These calculated values have been blurred a little, so none is exact

According to approximate HSE06, C on B's site next to Si on B's site in cubic BN has a transition level above valence band (+2/0) of 3.73 eV.

At the approximate HSE06 level, the O vacancy in θ-Al2O3 shows a transition level above valence band (0/-1) of 6.3 eV.